{"compound": "BiGa2Y(BO3)4", "space_group": "#5", "method": "ML-r2SCAN", "mean lattice thermal conductivity with one isotope of each element at 300 K by the Boltzmann equation in r2SCAN [W/(m K)]": 4}
{"compound": "Zr4CoNiP2", "space_group": "#6", "method": "ML-r2SCAN", "predicted band gap [eV]": 0.0}
{"compound": "C32H30Cl4N4O4", "space_group": "#1", "method": "ML-r²SCAN+rVV10", "hole mass [m_e]": 10}
{"compound": "CaMg4Br2Cl2F6", "space_group": "P21/c", "method": "ML-r²SCAN+rVV10", "predicted band gap [eV]": 5.3}